Typical value at room temperature, ML-estimated band gap energy of ZnSnP0.71As1.29: 1.04 electron volts